# Surrogate-model predictions (not first-principles results)

| crystal | symmetry | system | method | result |
|---|---|---|---|---|
| I-42d SiO2(110) on Pn-3m Cu2O(111) | - | - | ML-r2SCAN+rVV10 with HSE06 band edges | VBM of SiO2 relative to Cu2O -3.68 eV |
| CScO3 | P21 | (110) surface | ML-r2SCAN meta-GGA | valence band maximum below the vacuum level 6.72 eV |